Estimates for ideal, clean interfaces

{"formula": "Pm-3m NiAl(110) on P4/nmm Bi2OS2(001)", "xc": "surrogate r²SCAN+rVV10", "remark": "this method failed a lab check: work of separation", "work of separation [J/m²]": 1}
{"formula": "TiB(001) (Pnma)/BaO(100) (Fm3̄m) junction", "xc": "surrogate r²SCAN+rVV10", "remark": "this method failed a lab check: work of separation", "work of separation [J/m²]": 1.54}
{"formula": "ScGe(010) (Cmcm)/Cu₂CdSnS₄(001) (I4̄2m) junction", "xc": "surrogate r²SCAN+rVV10", "remark": "this method failed a lab check: work of separation", "work of separation [J/m²]": 1.53}
{"formula": "PtSn₂(111) (Fm3̄m)/YPd₃(100) (Pm3̄m) junction", "xc": "surrogate r²SCAN+rVV10", "work of separation [J/m²]": 2.55}